| Compound | Space group | Method | Result |
|---|---|---|---|
| Ag2SiSe3 | P2_1/c, monoclinic | ML-DFT-r2SCAN | hole mass 1.4 m0 |
| Rb2NbI4Cl2 | P-1 | ML-r2SCAN+rVV10 | hole mass 7 m0 |
| ordered Cs0.25Na0.75InTe2 | Pccm, orthorhombic | ML-r2SCAN+rVV10 | hole mass 0.8 m0 |
| C24H18I4Mn2N12 | P-1 | ML-r2SCAN+rVV10 | hole mass 10 m0 |
| LiCa3Si2N5 | C2/c, monoclinic | ML-DFT-r2SCAN | hole mass 1.6 m0 |
| MnAu2Br8 | P21/c | ML-r2SCAN+U | hole mass 5 m0 |
| Ag15B16BrO32 | P1, triclinic | ML-DFT-r2SCAN | hole mass 10 m0 |
| K5Li8La7P7Br13 | R-3m, rhombohedral | ML-r2SCAN+rVV10 | hole mass 1.4 m0 |
| Pu(OH)2Br | P2_1/m, monoclinic | ML-r2SCAN+U | hole mass 26 m0 |
| OsTe2Cl12 | P-1, triclinic | ML-r2SCAN+rVV10 | hole mass 9 m0 |
| SrMnV2O7 | Pnma, orthorhombic | ML-DFT-r2SCAN | hole mass 16 m0 |
| K4NaGaV4O14 | P-4 | ML-r2SCAN+U | hole mass 15 m0 |
| KPu2H2PbBr7 | P-1, triclinic | ML-r2SCAN+rVV10 | hole mass 37 m0 |
| Sr12Co7TmO24 | C2, monoclinic | ML-r2SCAN+U | hole mass 14 m0 |
| BaLa2CoO5 | Immm, orthorhombic | ML-r2SCAN+U | hole mass 5 m0 |
| Zn3WN4 | Pbca, orthorhombic | ML-r2SCAN, averaged at 300 K, over all directions | mean hole effective mass mh* 1.6 m0 |